(31-1) Ga<sub>3</sub>N<sub>2</sub>O<sub>2</sub>F<sub>11</sub> surface [#12]
functional: ML-r2SCAN+rVV10
specific surface energy: 0.49 J m-2

(11-20) AgTe<sub>12</sub>Pd<sub>9</sub> surface [#148]
functional: ML-r2SCAN+rVV10
specific surface energy: 0.63 J m-2

takedaite (Ca<sub>3</sub>B<sub>2</sub>O<sub>6</sub>), (01-15) surface
functional: ML-r2SCAN
specific surface energy: 0.90 J m-2

(31-1) PdNa<sub>2</sub>O<sub>3</sub> surface [#12]
functional: ML-r2SCAN
specific surface energy: 1.08 J m-2

(110) Pd<sub>4</sub>As surface [#87]
functional: ML-r2SCAN
specific surface energy: 1.29 J m-2

(100) InTmO<sub>3</sub> surface [#62]
functional: ML-r2SCAN+rVV10
specific surface energy: 1.58 J m-2

(10-14) CdHgSe<sub>2</sub> surface [#166]
functional: ML-r2SCAN+rVV10
specific surface energy: 0.34 J m-2

(101) RbClO<sub>4</sub> surface [#88]
functional: ML-r2SCAN
specific surface energy: 0.17 J m-2

(001) Al<sub>23</sub>In<sub>8</sub>BP<sub>32</sub> surface [#111]
functional: ML-r2SCAN
specific surface energy: 1.21 J m-2

Lu3TlC [Pm-3m], (110) surface
functional: ML-r2SCAN
specific surface energy: 1.63 J m-2

(112) Ti<sub>6</sub>Ge<sub>2</sub>N surface [#123]
functional: ML-r2SCAN
specific surface energy: 1.92 J m-2

(100) NbBa<sub>2</sub>O<sub>4</sub> surface [#62]
functional: ML-r2SCAN
specific surface energy: 0.55 J m-2